# Estimates from a network trained on simulations for materials that may not exist (not calculations)

We ran ML-r2SCAN+D4 on C4Sc3 [#120] and found that its modulus of rigidity (G) is 77 GPa.
When Ba2Ga8Mo6O47P6 [#12] is calculated with ML-r2SCAN, the hole effective mass mp* is 12 m₀.
When the (110) surface of Hf6ZrTa4Al4Ga [P2/m] is calculated with ML-r2SCAN, the vacuum work function is 4.0 eV.
When Cu5F2Te2 [#12] is calculated with ML-r2SCAN, the B0 is 42 GPa.
When Fe3HfTi2(21-30) [#194] is calculated with ML-r2SCAN, the vacuum work function is 3.8 eV.
When MnPt (platinum manganese) [#123] is calculated with ML-r2SCAN, the modulus of rigidity (G) is 99 GPa.
We ran ML-HSE06 + SOC on Al0.8125Ga0.1875As0.8125P0.1875/GaAs0.4375Sb0.5625 on In0.375Ga0.625As(001) (remark: this method failed a lab check) and found that its VBO (Al0.8125Ga0.1875As0.8125P0.1875 − GaAs0.4375Sb0.5625) is -0.9 eV.
We ran ML-r2SCAN with HSE06's shift on Hf0.6Al0.21Si0.15La0.04O1.875 glass (remark: a learned potential made the glass; this method failed a lab check) and found that its predicted Tauc band gap is 5.8 eV.